Properties predicted by machine learning for real and hypothetical materials:

According to ML-r2SCAN meta-GGA, monoclinic Sc6Pt5Al (#10) has a B0 of 134 GPa.

According to ML-r2SCAN+rVV10, hexagonal K3Ga5Cu2Te5 (#189) has a B0 of 30.8 GPa.

According to ML-r2SCAN meta-GGA, orthorhombic Y4Ta30Nb9CoAg (#38) has a B0 of 161 GPa.

At the ML-r2SCAN+rVV10 level, monoclinic AsHf6W11O48 (#8) shows a B0 of 43.2 GPa.

At the ML-r2SCAN meta-GGA level, cubic Cs2BiSi (#225) shows a B0 of 15.3 GPa.

At the ML-r2SCAN meta-GGA level, hexagonal LiCa(CO3)F (#188) shows a B0 of 79 GPa.

According to ML-r2SCAN meta-GGA, orthorhombic PuOsB2 (#62) has a B0 of 216 GPa.

According to ML-r2SCAN+rVV10, hexagonal V9GaAg2Te11 (#182) has a B0 of 63 GPa.